Learned estimates of DFT results for real and hypothetical materials

a-Hf₀.₅₇K₀.₂₃Ti₀.₂O₁.₆₅₅ by ML-r2SCAN (remark: a learned potential made the glass) => DC dielectric constant 16.4
a-Pb₀.₅₅La₀.₂₅Zn₀.₂O₁.₁₂₅ by ML-r2SCAN (remark: a learned potential made the glass) => DC dielectric constant 19.2
a-Sn₀.₇₇Nb₀.₁₂Ga₀.₁₁O₂.₀₀₅ by ML-r2SCAN (remark: a learned potential made the glass) => DC dielectric constant 15.1
a-Al₂₂S₁₇Te₆₁ by ML-r2SCAN (remark: a learned potential made the glass) => DC dielectric constant 21.4
amorphous Y51Hf49 oxynitride with 41% N by ML-r2SCAN (remark: a learned potential made the glass) => DC dielectric constant 21.7
amorphous H34N25Si35Bi6 at 2.419 g/cm³ by ML-r2SCAN (remark: a learned potential made the glass) => DC dielectric constant 9.6
a-Ta₀.₇₄B₀.₂₆O₂.₂₄ by ML-r2SCAN (remark: a learned potential made the glass) => DC dielectric constant 14.8
a-SiGaBOxNy (Si:Ga:B = 65:30:5, O:N = 50:50) by ML-r2SCAN (remark: a learned potential made the glass) => DC dielectric constant 8.0
amorphous H53Si21C17N9 at 2.296 g/cm³ by ML-r2SCAN (remark: a learned potential made the glass) => DC dielectric constant 6.58
amorphous Zn51Ni25Ti24 oxide by ML-r2SCAN (remark: a learned potential made the glass) => DC dielectric constant 17.0
a-Ge₅₂Se₂₈Te₂₀ by ML-r2SCAN (remark: a learned potential made the glass) => DC dielectric constant 25.9
a-Ti₀.₅₅Nb₀.₃₂Lu₀.₁₃O₂.₀₉₅ by ML-r2SCAN (remark: a learned potential made the glass) => DC dielectric constant 25.8
a-Hf₀.₇₃Nb₀.₂₇O₂.₁₃₅ by ML-r2SCAN (remark: a learned potential made the glass) => DC dielectric constant 20.2
amorphous Ag31Si23Se41S5 by ML-r2SCAN (remark: a learned potential made the glass) => DC dielectric constant 13.2
a-AlHfOxNy (Al:Hf = 87:13, O:N = 54:46) by ML-r2SCAN (remark: a learned potential made the glass) => DC dielectric constant 11.2
amorphous Ta70Ge20Ti10 oxide by ML-r2SCAN (remark: a learned potential made the glass) => DC dielectric constant 16.1
amorphous B36Si32Al32 oxynitride with 5% N by ML-r2SCAN (remark: a learned potential made the glass) => DC dielectric constant 4.83
a-La₀.₅₄Ti₀.₄₁Hf₀.₀₅O₁.₇₃ by ML-r2SCAN (remark: a learned potential made the glass) => DC dielectric constant 24.1
a-SiYLaAlOxNy (Si:Y:La:Al = 40:27:19:14, O:N = 94:6) by ML-r2SCAN (remark: a learned potential made the glass) => DC dielectric constant 12.7
a-SiAlBOxNy (Si:Al:B = 48:37:15, O:N = 70:30) by ML-r2SCAN (remark: a learned potential made the glass) => DC dielectric constant 6.52
a-Si₀.₆₂Sr₀.₂₆Mg₀.₁₂O₁.₆₂ by ML-r2SCAN (remark: a learned potential made the glass) => DC dielectric constant 7.26
a-Sn₀.₇₄Mg₀.₁₅Hf₀.₀₈In₀.₀₃O₁.₈₃₅ by ML-r2SCAN (remark: a learned potential made the glass) => DC dielectric constant 14.6
amorphous Ge40Ga23W19C18 oxide by ML-r2SCAN (remark: a learned potential made the glass) => DC dielectric constant 6.61
glassy Hf15.2Al11.1Y10.7O63 by ML-r2SCAN (remark: a learned potential made the glass) => DC dielectric constant 16.3